Approximate values from a learned model (not simulated directly):

[ML-r2SCAN] CsK5Ru2O9 (space group Pnma): estimated energy band gap = 0.97 eV
[ML-r2SCAN] Pd₉Sn₂Ti (space group #123): estimated energy band gap = 0.00 eV
[ML-r2SCAN] NaScTi2O6 (space group C2/c): estimated energy band gap = 4.35 eV
[ML-r2SCAN] Mn₄Nd₃Sn₄ (space group #71) (remark: 4f levels left out): estimated energy band gap = 0.00 eV
[ML-r²SCAN+U] Ca₃CdNi₈O₃₂P₈ (space group #1): estimated energy band gap = 3.74 eV
[ML-r²SCAN+U+rVV10] Mg2Bi3Sb3O12 (space group R3m): estimated energy band gap = 2.40 eV
[ML-r2SCAN] Ba5Sc2Al2Te2O16 (space group P1): estimated energy band gap = 2.54 eV
[ML-r2SCAN] Li3Zr3Hg3MoPb6 (space group P2/m): estimated energy band gap = 0.00 eV
[ML-r2SCAN] S₆Sc₂Ta (space group #148): estimated energy band gap = 0.00 eV
[ML-r²SCAN+rVV10] Hf₂MgN₄Ti (space group #194): estimated energy band gap = 0.00 eV
[ML-r2SCAN] BaFKNb₂O₅ (space group #123): estimated energy band gap = 0.00 eV
[ML-r²SCAN+rVV10] Cu₆S₉Si₂Ti (space group #44): estimated energy band gap = 0.81 eV
[ML-r2SCAN] Ga₅InO₁₂Tl₂Zn₂ (space group #11): estimated energy band gap = 2.75 eV
[ML-r2SCAN] Fe8Co3Cu (space group P-3m1): estimated energy band gap = 0.00 eV
[ML-LDA] La₃Tl (space group #223): estimated energy band gap = 0.00 eV
[ML-r2SCAN] MoSn (space group Pnma): estimated energy band gap = 0.00 eV